Surrogate-model predictions for known or invented materials (not simulated directly).

Zn3LaO7P (space group #8) by ML-r2SCAN meta-GGA -> average linear thermal expansion coefficient at 300 K 7.4 ppm/K
film of Ti5Si3(10-10) [P6_3/mcm] on Bi2O2Se(103) [I4/mmm] by ML-r²SCAN+rVV10 with HSE06 band edges (remark: this method failed a lab check) -> electron barrier height -0.53 eV